Machine-learning estimates, not calculations

Calculations on K substituting for Zr next to N substituting for O in monoclinic hafnium zirconium oxide (HfZrO₄) [Pc, No. 7] (chemically ordered alloy) with ML-HSE06 yield a binding energy (positive if they attract) (between neutral defects) of 3.55 eV.
Calculations on Mg on Mo's site next to Ti on Mo's site in 2H-MoS2 [P63/mmc] with ML-estimated HSE06 yield a binding energy (positive if they attract) (Mg_Mo(-1) + Ti_Mo(-1) → Mg_Mo–Ti_Mo(-2)) of 0.31 eV.
Calculations on Li substituting for Ga next to O substituting for As in CuAu-type As₂GaIn (chemically ordered alloy) with ML-predicted HSE06 yield a binding energy (positive if they attract) (Fermi level at the valence band's top) of 1.33 eV.
With ML-HSE06, we obtain for Mo substituting for Ga next to a Ga interstitial in monoclinic Ga₂O₃ a binding energy (positive if they attract) (Mo_Ga(0) + Ga_i(+1) → Mo_Ga–Ga_i(+1)) of 0.74 eV.
Calculations on Al substituting for Ce next to Ti substituting for Ce in fluorite CeO₂ with ML-estimated HSE06 yield a binding energy (positive if they attract) (Al_Ce(+1) + Ti_Ce(+1) → Al_Ce–Ti_Ce(+2)) of 0.68 eV.
Calculations on As substituting for C next to P substituting for C in 4H-CSi with ML-estimated HSE06 yield a binding energy (positive if they attract) (As_C(+1) + P_C(+1) → As_C–P_C(+2)) of -0.5 eV.
Calculations on Co at an interstitial site next to Fe at an interstitial site in Si with estimated HSE06 yield a binding energy (positive if they attract) (Co_i(0) + Fe_i(0) → Co_i–Fe_i(0)) of 0.34 eV.
With ML-predicted HSE06, we obtain for F on O's site next to Sc on Al's site in theta-Al2O3 [C2/m] a binding energy (positive if they attract) (between neutral defects) of 0.62 eV.
Calculations on Al substituting for Hf next to Li substituting for Hf in monoclinic HfO₂ with ML-estimated HSE06 yield a binding energy (positive if they attract) (between neutral defects) of 1.38 eV.
Calculations on Re substituting for Si next to Ta substituting for Si in beta-N₄Si₃ with ML-predicted HSE06 yield a binding energy (positive if they attract) (between neutral defects) of 1.26 eV.
With ML-HSE06, we obtain for F substituting for O next to Nb substituting for Zn in zinc oxide (ZnO) a binding energy (positive if they attract) (F_O(+1) + Nb_Zn(+2) → F_O–Nb_Zn(+3)) of -1.13 eV.
With ML-estimated HSE06, we obtain for Ag substituting for Sn next to N substituting for O in tetragonal rutile O₂Sn a binding energy (positive if they attract) (between neutral defects) of 2.32 eV.
With ML-estimated HSE06, we obtain for Be substituting for Al next to K at an interstitial site in aluminum nitride (AlN) a binding energy (positive if they attract) (Be_Al(0) + K_i(+1) → Be_Al–K_i(+1)) of 0.58 eV.
Calculations on Be at an interstitial site next to a Ga interstitial in gallium nitride (GaN) with surrogate HSE06 yield a binding energy (positive if they attract) (Fermi level at the valence band's top) of -2.05 eV.
With estimated HSE06, we obtain for Te on C's site next to a vacancy of C in C [Fd-3m] a binding energy (positive if they attract) (Te_C(0) + v_C(-2) → Te_C–v_C(-2)) of 10.82 eV.
With ML-estimated HSE06, we obtain for a substitutional Sb atom next to N at an interstitial site in Ge a binding energy (positive if they attract) (between neutral defects) of 0.77 eV.
With ML-estimated HSE06, we obtain for Mn substituting for B next to C at an interstitial site in cubic BN [F-43m, No. 216] a binding energy (positive if they attract) (Mn_B(0) + C_i(+1) → Mn_B–C_i(+1)) of 1.72 eV.
Calculations on antisite N on the O sublattice next to Co at an interstitial site in sinoite (N₂OSi₂) with surrogate HSE06 yield a binding energy (positive if they attract) (N_O(-1) + Co_i(+1) → N_O–Co_i(0)) of 1.5 eV.
Calculations on B on Si's site next to Li on Si's site in alpha-quartz SiO2 [P3221] with ML-estimated HSE06 yield a binding energy (positive if they attract) (B_Si(-1) + Li_Si(-2) → B_Si–Li_Si(-3)) of -0.74 eV.
With ML-HSE06, we obtain for Ba substituting for Zr next to Y substituting for Zr in monoclinic O₂Zr a binding energy (positive if they attract) (Ba_Zr(+1) + Y_Zr(-1) → Ba_Zr–Y_Zr(0)) of 0.44 eV.
Calculations on Y substituting for Hf next to Zn substituting for Si in zircon-type HfO₄Si with ML-HSE06 yield a binding energy (positive if they attract) (Y_Hf(-1) + Zn_Si(0) → Y_Hf–Zn_Si(-1)) of 0.25 eV.
With estimated HSE06, we obtain for C substituting for P next to Sr substituting for In in indium phosphide (InP) a binding energy (positive if they attract) (C_P(-1) + Sr_In(+1) → C_P–Sr_In(0)) of 0.77 eV.
Calculations on Nb substituting for Ti next to vanadium at an interstitial site in anatase (O₂Ti) with ML-HSE06 yield a binding energy (positive if they attract) (between neutral defects) of 0.05 eV.
Calculations on O substituting for Ge next to Mn at an interstitial site in zinc-blende GeSi (chemically ordered alloy) with ML-estimated HSE06 yield a binding energy (positive if they attract) (O_Ge(0) + Mn_i(0) → O_Ge–Mn_i(0)) of 1.98 eV.
Calculations on Zn on Sc's site next to Zr on Sc's site in cubic Sc2O3 [Ia-3] with estimated HSE06 yield a binding energy (positive if they attract) (Zn_Sc(-1) + Zr_Sc(-1) → Zn_Sc–Zr_Sc(-2)) of 0.33 eV.
With ML-predicted HSE06, we obtain for Si on O's site next to interstitial Mn in bixbyite In2O3 [Ia-3] a binding energy (positive if they attract) (Si_O(0) + Mn_i(+1) → Si_O–Mn_i(+1)) of 1.58 eV.
With ML-predicted HSE06, we obtain for Si substituting for O next to Zr substituting for Ga in monoclinic indium gallium zinc oxide (InGaZnO₄) [P2/m, No. 10] (chemically ordered alloy) a binding energy (positive if they attract) (Fermi level at mid-gap) of -0.57 eV.
Calculations on Al substituting for Ca next to O substituting for F in cubic calcium fluoride (CaF₂) [Fm-3m, No. 225] with ML-predicted HSE06 yield a binding energy (positive if they attract) (Al_Ca(+1) + O_F(+1) → Al_Ca–O_F(+2)) of 0.2 eV.